Machine-learning estimates, not calculations

hexagonal Zr3Al3C5(0001)/hexagonal Tm(10-10) by surrogate r²SCAN+rVV10 => work of interfacial separation 3.1 J/m²
Fm-3m VH2(111) on Imma BaAg2(011) by surrogate r²SCAN+rVV10 => work of interfacial separation 1.2 J/m²
rhombohedral LaCuO3(10-14)/tetragonal V3S(100) by surrogate r²SCAN+rVV10 => work of interfacial separation 4.5 J/m²
Nb(110)–WB(110) interface by surrogate r²SCAN+rVV10 (remark: this method has passed no lab check, and failed one on pairs that react) => work of separation (WoS) 4.8 J/m²
cubic ScAuSn(110)/cubic KH(110) by surrogate r²SCAN+rVV10 => work of interfacial separation 0.9 J/m²
Tl(0001)–OsB2(210) interface by surrogate r²SCAN+rVV10 (remark: this method has passed no lab check, and failed one on pairs that react) => work of separation (WoS) 1.6 J/m²
hexagonal NbB2(11-20)/orthorhombic Bi2SiO5(100) by surrogate r²SCAN+rVV10 (remark: this method failed a lab check: work of separation) => work of interfacial separation 2.4 J/m²
Pm-3m MgPd(100) on P6422 TaSi2(0001) by surrogate r²SCAN+rVV10 => work of interfacial separation 3.5 J/m²